# Values estimated by a neural network for real and hypothetical materials (not simulated directly)

At the ML-hybrid DFT (HSE06) level, amorphous Ge17Si9Se63Te11 (remark: a learned potential made the glass) shows an estimated band gap (tail states excluded) of 2.21 eV.

At the ML-r2SCAN+U level, Ni3VO5 (nickel vanadium oxide) (space group P2_1/m) shows a static dielectric constant κ of 13.9.

According to ML-DFT (r2SCAN), Sc2Ti3Al9Ni3W3(010) surface (space group Cm) has a workfunction of 4.24 eV.

According to ML-DFT (r2SCAN), ScAs3N4 (space group P-3) has a K_0 of 32.8 GPa.

According to ML-DFT (r2SCAN), the (22-1) facet of Hf2CoGe2 (hafnium cobalt germanide) (space group C2/m) has a workfunction of 4.28 eV.

At the ML-r2SCAN+rVV10 level, amorphous Sb35Ge15S37Se13 (remark: a learned potential made the glass) shows a mass per unit volume of 4.41 g cm⁻³.

According to ML-DFT (r2SCAN), intermetallic Mg4Rh3Zn (space group Pc) has an estimated band gap E_g of 0.00 eV.

At the ML-DFT (r2SCAN) level, the (001) surface of TiNbSe4 (space group P2/m) shows a workfunction of 5.24 eV.